Estimated by a model fitted to DFT

1. interface between Sc(0001) and WB(110): ML-r2SCAN+rVV10 (remark: this method has passed no lab check, and failed one on pairs that react) ideal work of separation 4.16 J m-2
2. HfSiS(001) [P4/nmm]/Co(100) [Fm$\bar{3}$m]: ML-r2SCAN+rVV10 ideal work of separation 2.23 J m-2
3. Si(111) [Fd$\bar{3}$m]/Sc$_2$O$_2$S(0001) [P6$_3$/mmc]: ML-r2SCAN+rVV10 ideal work of separation 0.98 J m-2
4. V$_3$S(110) [I$\bar{4}$2m]/BaTiO$_3$(110) [P4mm]: ML-r2SCAN+rVV10 (remark: this method failed a lab check: work of separation) ideal work of separation 1.85 J m-2
5. Pt(100) [Fm$\bar{3}$m]/BiInO$_3$(100) [Pna2$_1$]: ML-r2SCAN+rVV10 (remark: this method failed a lab check: work of separation) ideal work of separation 1.74 J m-2
6. Zr$_3$Te(110) [I$\bar{4}$]/Sc$_2$C(0001) [P$\bar{3}$m1]: ML-r2SCAN+rVV10 ideal work of separation 2.71 J m-2
7. Zr$_3$O(0001) [R$\bar{3}$c]/Bi$_2$Se$_3$(0001) [R$\bar{3}$m]: ML-r2SCAN+rVV10 (remark: this method failed a lab check: work of separation) ideal work of separation 2.62 J m-2
8. MoSi$_2$(001) [I4/mmm]/LuNbO$_4$(110) [C2/c]: ML-r2SCAN+rVV10 (remark: this method failed a lab check: work of separation) ideal work of separation 1.34 J m-2
9. I41/a CaWO4(101) on C2/c CaGa4O7(110): ML-r2SCAN+rVV10 ideal work of separation 1.02 J m-2
10. YP(100) [Fm$\bar{3}$m]/Te(10$\bar{1}$0) [P3$_1$21]: ML-r2SCAN+rVV10 (remark: this method failed a lab check: work of separation) ideal work of separation 0.57 J m-2
11. HgIn(01$\bar{1}$2) [R$\bar{3}$m]/ZrS$_2$(0001) [P$\bar{3}$m1]: ML-r2SCAN+rVV10 (remark: this method failed a lab check: work of separation) ideal work of separation 0.5 J m-2
12. Fm-3m Au(111) on Fm-3m ZrB12(111): ML-r2SCAN+rVV10 ideal work of separation 2.89 J m-2
13. P4/mmm CoPt(001) on P63/mmc Re(10-10): ML-r2SCAN+rVV10 ideal work of separation 5.13 J m-2
14. P63/mmc Mg(10-10) on P212121 Ag2GeO3(010): ML-r2SCAN+rVV10 (remark: this method failed a lab check: work of separation) ideal work of separation 2.33 J m-2
15. MnPd(101) [P4/mmm]/Zr$_2$Si(101) [I4/mcm]: ML-r2SCAN+rVV10 ideal work of separation 3.32 J m-2
16. interface between Fe(110) and CaWO$_4$(001): ML-r2SCAN+rVV10 (remark: this method failed a lab check: a work of adhesion's change between two substrates) ideal work of separation 1.39 J m-2
17. Zr(0001) [P6$_3$/mmc]/MoO$_2$(10$\bar{1}$) [P2$_1$/c]: ML-r2SCAN+rVV10 ideal work of separation 3.81 J m-2
18. Pt(100) [Fm$\bar{3}$m]/YGe(001) [Cmcm]: ML-r2SCAN+rVV10 ideal work of separation 4.11 J m-2
19. Fd-3m MgIn2S4(100) on P4/nmm Bi2OS2(001): ML-r2SCAN+rVV10 ideal work of separation 0.32 J m-2
20. Ti$_3$O(10$\bar{1}$0) [P$\bar{3}$1c]/Ni$_3$B(001) [Pnma]: ML-r2SCAN+rVV10 ideal work of separation 4.87 J m-2
21. Fm-3m La(100) on Fm-3m Al(111): ML-r2SCAN+rVV10 ideal work of separation 2.12 J m-2
22. Ni$_3$Sn$_4$(100) [C2/m]/BaSnO$_3$(100) [Pm$\bar{3}$m]: ML-r2SCAN+rVV10 (remark: this method failed a lab check: work of separation) ideal work of separation 1.73 J m-2
23. YSi$_2$(10$\bar{1}$1) [P6/mmm]/MoO$_2$(100) [P4$_2$/mnm]: ML-r2SCAN+rVV10 ideal work of separation 1.46 J m-2
24. Zr$_3$Ge(100) [P4$_2$/n]/YPt$_2$(100) [Fd$\bar{3}$m]: ML-r2SCAN+rVV10 ideal work of separation 3.66 J m-2
25. Co(10$\bar{1}$1) [P6$_3$/mmc]/V$_2$GaC(0001) [P6$_3$/mmc]: ML-r2SCAN+rVV10 ideal work of separation 5.28 J m-2
26. LaCd(111) [Pm$\bar{3}$m]/SrCl$_2$(111) [Fm$\bar{3}$m]: ML-r2SCAN+rVV10 (remark: this method failed a lab check: work of separation) ideal work of separation 0.38 J m-2
27. In$_4$Se$_3$(100) [Pnnm]/SrTiO$_3$(100) [Pm$\bar{3}$m]: ML-r2SCAN+rVV10 ideal work of separation 0.85 J m-2
28. HfO$_2$(001) [P4$_2$/nmc]/ZnCr$_2$O$_4$(100) [Fd$\bar{3}$m]: ML-r2SCAN+rVV10 ideal work of separation 2.12 J m-2
29. film of P6₃/mmc Ru(0001) on Fm-3m K₂PtCl₆(110): ML-r2SCAN+rVV10 (remark: this method failed a lab check: work of separation) ideal work of separation 0.92 J m-2
30. CrSi$_2$(10$\bar{1}$0) [P6$_2$22]/CdCN$_2$(01$\bar{1}$2) [R$\bar{3}$m]: ML-r2SCAN+rVV10 ideal work of separation 1.51 J m-2
31. Au(111) [Fm$\bar{3}$m]/Mo$_3$B$_2$(110) [P4/mbm]: ML-r2SCAN+rVV10 ideal work of separation 3.66 J m-2
32. NbAs(001) [I4$_1$md]/HoS(100) [Fm$\bar{3}$m]: ML-r2SCAN+rVV10 ideal work of separation 2.33 J m-2